Properties predicted by machine learning for materials that may not exist (not first-principles results)

| Formula | Space group | System | Theory | Remark | Result |
|---|---|---|---|---|---|
| SrSb2F12 | P-1 | Ge on Sb's site | ML-HSE06 | further charges may be stable | transition level above valence band (0/-1) 2.38 eV |
| Pb0.5Ba0.5HfO3/PbSnO3 heterojunction, (001) orientation, at the in-plane lattice constant of KSbO3 | - | - | an ML model of a dielectric-dependent hybrid with spin–orbit coupling | this method failed a lab check | hole barrier from the first layer into the second 0.14 eV |